Note: every value here is a machine-learned estimate of the named method's result; none was calculated or measured. Some random noise has been added.

At the estimated r²SCAN+rVV10 level, the interfacial work of separation (both surfaces relaxed, impurity retained by the one that binds it more strongly) for the CuAu(101)/C49-structured TiSi$_2$(010) interface with 8.8 atoms of Ti per square nanometre (remark: this method has passed no lab check, and failed one on pairs that react) is 3.8 J/m².
The predicted binding energy (positive if bound) for neutral defects for a C–Ta defect pair (C_Hf–Ta_i) in HZO (Pc, ordered alloy phase), using estimated DFT-HSE06, is about 4.77 eV.
The estimated DFT-r2SCAN relaxed separation work (lower of the values for leaving the impurity on the film or on the substrate) for Ti-terminated Ti$_2$AlN(0001) coated with Ir(111), with N at a coverage of 0.56 ML at the boundary (remark: not checked against measurements) is 1.5 J/m².
This section concerns the In(Si)–Ta(Si) center in diamond cubic silicon (Fd-3m), whose binding energy (positive if they attract) (between neutral defects) in estimated DFT-HSE06 is 1.7 eV.
Estimated DFT-HSE06 binding energy for neutral pair from neutral constituents (positive = bound) for the complex formed by a chromium interstitial and a chromium substitutional on germanium in zinc-blende Si0.5Ge0.5 (F-43m, an ordered alloy): 2.8 eV.
The estimated DFT-HSE06 data give the binding energy (neutral defects, positive means attraction) for Bi_O–B_i in beta-gallium oxide (C2/m) as 0.3 eV.
In the case of Au(001) on AlF$_3$(01$\bar{1}$2) with 13.3 atoms/nm² of C between them (remark: this method failed a lab check: a work of adhesion's change between two substrates), the relaxed work of adhesion from estimated r²SCAN+rVV10 is about 0.2 J/m².
The entry for interstitial Au next to interstitial Mn in cubic Y2O3 (Ia-3) records the estimated DFT-HSE06 association energy for neutral pair from neutral constituents (> 0 is attractive) as about 3.4 eV.
The estimated DFT-r2SCAN number for the segregation energy (energy change on moving the dopant from inside the semiconductor to its most stable interface site) of a substitutional Be atom at the Ca (fcc)/SiGe(110) interface (remark: an idealized interface) is -1.2 eV.
Method: estimated DFT-r2SCAN; property: separation energy per unit area (after relaxation, impurity kept on the side that minimizes the energy); structure: Pt(111) on MgO(110) with B impurities at 5.7e14 cm⁻² where the two meet (remark: not checked against measurements); value: 3.0 J/m².
Density functional theory with estimated DFT-r2SCAN puts the interfacial dopant segregation energy for Ti at an interstitial site at the buried interface of Ru (hcp)-covered Ge(110) (remark: an idealized interface) at -2.89 eV.
When a single Cl interstitial attached to a cluster of four C substituted next to a vacancy in diamond cubic silicon (remark: all defects neutral) is treated with estimated DFT-HSE06, the interstitial-to-cluster binding energy is 3.61 eV.
Going by estimated DFT-HSE06, the E_b (energy cost of separating the pair) for neutral pair from neutral constituents for Au on Si's site next to interstitial O in zinc-blende SiGe (F-43m, an ordered alloy) should be about 0.6 eV.
According to estimated DFT-HSE06, the interstitial binding energy (relative to the existing neutral cluster and a distant neutral interstitial, positive if bound) for a vacancy with three Bi on neighbouring lattice sites in diamond cubic silicon with Ti at an interstitial site attached equals about 1.4 eV.
